Machine-learning estimates for real and hypothetical materials (not calculations):

Compound	Space group	System	Functional	Remark	Charge-state transition level (0/1−) referenced to the VBM [eV]
AgP2Se	Pbca	I replacing Se	ML-hybrid DFT (HSE06)	further charges may be stable	1.0